According to ML-r2SCAN meta-GGA, NaHf3FeNi (space group No. 191) has a shear modulus μ of 28.8 GPa.
At the ML-HSE06 hybrid DFT level, selenium at the antimony position (Se_Sb) in Ga3B21Sb32Ir24 (space group No. 160) (remark: further charges may be stable) shows a donor level (+1/0) above Ev of 0.93 eV.